Estimates for ideal, clean interfaces

Er(10-10)/KErS2(10-14)
functional: ML-r²SCAN+rVV10
remark: this method failed a lab check: work of separation
work of separation: 1.37 J/m²

Pb(111) bonded to N-terminated TaN(10−12) (tungsten carbide structure)
functional: ML-r²SCAN+rVV10
remark: this method has passed no lab check, and failed one on pairs that react
work of separation: 0.98 J/m²

Zr(0001) bonded to WO3(−101) (monoclinic tungsten trioxide type)
functional: ML-r²SCAN+rVV10
remark: this method failed a lab check: a work of adhesion's change between two substrates
work of separation: 2.59 J/m²

P4/mmm MnGa(001) on I4/mcm Hf2Si(211)
functional: ML-r²SCAN+rVV10
work of separation: 3.75 J/m²

tetragonal MoO2(101)/BaCu2S2(001)
functional: ML-r²SCAN+rVV10
remark: this method failed a lab check: work of separation
work of separation: 1.09 J/m²

Zr3AlN(001)/SrCl2(111)
functional: ML-r²SCAN+rVV10
remark: this method failed a lab check: work of separation
work of separation: 0.54 J/m²

SrSn2As2(0001)/HfSe3(001)
functional: ML-r²SCAN+rVV10
remark: this method failed a lab check: work of separation
work of separation: 0.38 J/m²

F-43m TiPtGe(110) on Fm-3m CsF(110)
functional: ML-r²SCAN+rVV10
work of separation: 1.54 J/m²

bcc W(111)/YMg(100)
functional: ML-r²SCAN+rVV10
work of separation: 3.54 J/m²

Pt(001) bonded to HfC(110) (rock salt type)
functional: ML-r²SCAN+rVV10
remark: this method has passed no lab check, and failed one on pairs that react
work of separation: 5.17 J/m²

Nb3B4(001)/SiC(110) [F-43m]
functional: ML-r²SCAN+rVV10
remark: this method failed a lab check: work of separation
work of separation: 4.34 J/m²

CaAgAs(10-10)/InAs(111)A
functional: ML-r²SCAN+rVV10
work of separation: 1.24 J/m²

Mo2C(010)/B6O(10-11)
functional: ML-r²SCAN+rVV10
remark: this method failed a lab check: work of separation
work of separation: 4.41 J/m²

YZn(110)/MgWO4(110)
functional: ML-r²SCAN+rVV10
remark: this method failed a lab check: work of separation
work of separation: 2.2 J/m²

CoGa(111)/ScTe(10-10)
functional: ML-r²SCAN+rVV10
work of separation: 1.92 J/m²

Fe3Al2Si4(001)/Se(10-10)
functional: ML-r²SCAN+rVV10
remark: this method failed a lab check: work of separation
work of separation: 2.68 J/m²

Mg2Si(110)/YTaO4(001)
functional: ML-r²SCAN+rVV10
work of separation: 1.1 J/m²

Pbam Bi2Al4O9(100) on Ia-3 La2O3(110)
functional: ML-r²SCAN+rVV10
work of separation: 1.23 J/m²

TiN(001) bonded to MoO2(−101) (tugarinovite type)
functional: ML-r²SCAN+rVV10
remark: this method has passed no lab check, and failed one on pairs that react
work of separation: 2.02 J/m²

Mo(111)/hexagonal Si3N4(10-10)
functional: ML-r²SCAN+rVV10
remark: this method failed a lab check: work of separation
work of separation: 3.13 J/m²

MoP(10-11)/MoGe2(001)
functional: ML-r²SCAN+rVV10
work of separation: 3.51 J/m²

SiO2(100) [P4_12_12]/SrCl2(110)
functional: ML-r²SCAN+rVV10
work of separation: 1.77 J/m²

VIr3(110)/Ir2Si(010)
functional: ML-r²SCAN+rVV10
work of separation: 4.93 J/m²

Zn(0001)/YbPd(111)
functional: ML-r²SCAN+rVV10
work of separation: 2.44 J/m²

GeSe(100)/trigonal La2O3(0001)
functional: ML-r²SCAN+rVV10
work of separation: 0.53 J/m²

Ta2Se(001)/Pt3Te4(0001)
functional: ML-r²SCAN+rVV10
work of separation: 0.47 J/m²

P21/m ZrTe3(001) on R-3 Pd20Te7(01-12)
functional: ML-r²SCAN+rVV10
work of separation: 0.95 J/m²

Ta2AlC(0001)/Ir2Si(010)
functional: ML-r²SCAN+rVV10
work of separation: 6.06 J/m²

HfTe2(0001)/Pd2Si(10-10)
functional: ML-r²SCAN+rVV10
work of separation: 0.93 J/m²

Pd(110)/Pd2Ge(10-10)
functional: ML-r²SCAN+rVV10
work of separation: 3.43 J/m²

BAs(110)/Bi2Al4O9(100)
functional: ML-r²SCAN+rVV10
work of separation: 0.48 J/m²

P63/mmc Dy(10-10) on I4/mmm Pt2Si(112)
functional: ML-r²SCAN+rVV10
work of separation: 3.95 J/m²